Estimated by a model fitted to DFT

Compound; Space group; System; Functional; Remark; Result
Y3Al5O12; Ia-3d; Br_i in charge state +1, garnet; ML-HSE06; -; migration energy 1.14 eV
germanium; -; F on Ge's site next to interstitial H; ML-HSE06; -; binding energy of the neutral pair 2.59 eV
HfZrO4; Pc; Cr migration by the interstitial mechanism, ordered ferroelectric, charge +3; ML-r2SCAN; -; migration barrier 2.65 eV
zinc-blende InP; -; mobile interstitial Ru, q = 0; ML-predicted r2SCAN; -; long-range migration barrier 0.96 eV
C-type Sc2O3; -; copper interstitial paired with a hydrogen atom at an interstitial site; ML-predicted HSE06; shallow levels aren't counted; transition level above valence band (+2/0) 3.41 eV
2H-MoS2; P63/mmc; O on S's site next to interstitial F; ML-HSE06; -; complex binding energy, O_S(0) + F_i(-1) → O_S–F_i(-1) 0.34 eV
HfO2; P21/c; I substituting O and migrating via a O vacancy in the +3 charge state, monoclinic; surrogate r2SCAN; -; energy barrier for diffusion (excluding formation) 2.69 eV
TiC; Fm-3m; Sn on the C site paired with a C vacancy, rock-salt; surrogate r2SCAN; -; long-range migration barrier 5.57 eV
ZrO2; -; mobile interstitial Mn carrying total charge +1, monoclinic; ML-estimated r2SCAN; -; hopping barrier for long-range diffusion 2.78 eV
crystalline InGaZnO4, with Ga and Zn ordered in rows; -; Nb on the Ga sublattice directly beside an extra Fe atom between lattice sites; estimated HSE06; -; defect-pair binding energy for Nb_Ga(+2) + Fe_i(+3) → Nb_Ga–Fe_i(+5) -1.58 eV
4H-SiC; P63mc; single Si atom replacing C with interstitial Mn as its nearest neighbour; ML-HSE06; -; binding energy when E_F lies at the conduction band's bottom 0.38 eV
wurtzite GaN; -; F at a site normally held by N immediately neighbouring an extra Fe atom between lattice sites; ML-HSE06; -; neutral complex dissociation energy 0.89 eV
rutile GeO2; -; complex of Ag at a Ge site and P on the O site; ML-estimated HSE06; shallow levels aren't counted; -2/-3 thermodynamic level (from VBM) 2.89 eV
silicon; -; single Si vacancy next to a single Pd atom replacing Si; surrogate HSE06; -; pair binding energy (Pd_Si(-1) + v_Si(-1) → Pd_Si–v_Si(-2)) 3.11 eV
bixbyite In2O3; -; Ca in place of one In atom paired with Ge in place of one In atom; ML-estimated HSE06; -; binding energy in the neutral charge state 2.54 eV
α-Al2O3; -; C on O's site next to Cu on Al's site; estimated HSE06; shallow levels aren't counted; thermodynamic -3/-4 level above the valence band 5.64 eV
zinc-blende SiGe; F-43m; nearest-neighbor pair of a F_i interstitial and a carbon interstitial, an ordered alloy; ML-predicted HSE06; shallow levels aren't counted; transition level above valence band (+1/0) 0.4 eV
rhombohedral LaAlO3; -; nearest-neighbor pair of a La_i interstitial and scandium replacing a lanthanum atom; surrogate HSE06; shallow levels aren't counted; E(+2/+1) − E_VBM 4.55 eV
HfSiO4; -; P_O bound to a nearest-neighbour O vacancy, q = +1, zircon-type; ML-predicted HSE06; -; diffusion barrier 2.47 eV
BN; -; interstitial Ba atoms in the +2 charge state, hexagonal; ML-HSE06; -; migration barrier 0.51 eV
cubic AlAs; -; S_As-Sr_Al complex; ML-estimated HSE06; -; energy gain upon S_As(+1) + Sr_Al(-1) → S_As–Sr_Al(0) 1 eV
hexagonal La2O3; P-3m1; Ag on La's site next to P on O's site; ML-HSE06; shallow levels aren't counted; transition level above valence band (-2/-3) 3.14 eV
beta-Si3N4; -; one Cr atom in an interstitial position immediately neighbouring Be substituting for Si; estimated HSE06; shallow levels aren't counted; +1/0 ionization level above the VBM 1.11 eV
anatase TiO2; -; chlorine replacing an oxygen atom paired with an extra, interstitial potassium atom; ML-estimated HSE06; shallow levels aren't counted; +4/+2 thermodynamic level (from VBM) 1.04 eV
TiN; Fm-3m; S migration by the vacancy mechanism, rock-salt, on Ti's site, paired with a vacancy of Ti; ML-predicted r2SCAN; -; energy barrier for diffusion (excluding formation) 3.68 eV
β-Ga2O3; C2/m; single Ga vacancy adjacent to Mo occupying one Ga site; ML-HSE06; shallow levels aren't counted; thermodynamic charge transition level (+2/+1) from the valence band 0.95 eV
zinc-blende ZnSe; -; Li_Zn-Si_Zn pair; ML-estimated HSE06; -; binding energy for Li_Zn(-1) + Si_Zn(+2) → Li_Zn–Si_Zn(+1) 0.84 eV
NiSi2; Fm-3m; O_Ni–V_Ni complex, fluorite-type; estimated r2SCAN; -; kinetic barrier to long-range diffusion 2.65 eV
2H-WSe2; P63/mmc; La atom occupying a W site next to the W vacancy; ML-predicted HSE06; shallow levels aren't counted; thermodynamic -1/-2 level above the valence band 0.94 eV
2H-WS2; P63/mmc; La_W-Sc_W complex; ML-predicted HSE06; shallow levels aren't counted; -2/-3 thermodynamic level (from VBM) 1.28 eV
orthorhombic Si2N2O; -; Be on Si's site next to Cd on Si's site; ML-HSE06; shallow levels aren't counted; -2/-3 level, VBM-referenced 2.75 eV
zinc-blende ZnTe; -; vacancy of Zn next to interstitial F; ML-estimated HSE06; shallow levels aren't counted; CBM-referenced depth of ε(+1/0) 2.05 eV